Calculated results with some random noise added

Task: estimate the approximate HSE06 hybrid DFT result for the complex formed by La incorporated on the Hf sublattice and Si incorporated on the Hf sublattice in o-hafnium oxide in Pca2_1, No. 29.
Answer: Eb (energy cost of separating the pair) for (La_Hf-Si_Hf)[0] from La_Hf[-1] + Si_Hf[+1] 0.74 eV

Q: What does approximate HSE06 hybrid DFT give for As on Si's site next to P on Si's site in 4H-SiC in P63mc?
A: The Eb (energy cost of separating the pair) for neutral pair from neutral constituents is 0.13 eV.

Task: estimate the approximate HSE06 hybrid DFT result for the complex formed by N incorporated on the O sublattice and Y incorporated on the Hf sublattice in HZO in Pc, No. 7 (an ordered alloy) (remark: N_O–Y_Hf(+1) is lower with its parts further apart).
Answer: Eb (energy cost of separating the pair) for (N_O-Y_Hf)[+1] from N_O[+2] + Y_Hf[-1] 0.41 eV

Q: What does approximate HSE06 hybrid DFT give for the complex formed by Ga incorporated on the Mg sublattice and Ga incorporated on the Mg sublattice in magnesium oxide?
A: The Eb (energy cost of separating the pair) for (Ga_Mg-Ga_Mg)[+2] from Ga_Mg[+1] + Ga_Mg[+1] is -0.43 eV.